Values estimated by a neural network for known or invented materials (not first-principles results):

At the ML-r²SCAN level, Ca2NiCu [Amm2] shows a density of states at the Fermi energy of 0.46 per eV per atom.